Surrogate-model predictions

- LiTl(110)/NiMnSb(111) junction: ML-estimated r2SCAN+rVV10 work of separation 1.9 J/m^2